Formula	Space group	Method	Plasma frequency ω_p [eV]
LaRh2GaSn	P4/nmm	ML-r²SCAN	3.8
Al3Ti3Mn2	Pm	ML-r²SCAN	2.1
Y3Mg3Ag2La	P-62m	ML-r²SCAN	2.9
La8Sb3Te4Se	R-3m	ML-r2SCAN+rVV10	3.3
La7Ni3Pd9Pt15	Cmmm	ML-r²SCAN	2.8
Sc3Zn7GaAu	R-3	ML-r²SCAN	3.5
Mn2O2Te	I4/mmm	ML-r²SCAN	4.9
Si2MoSb	P4/mmm	ML-r²SCAN	5.6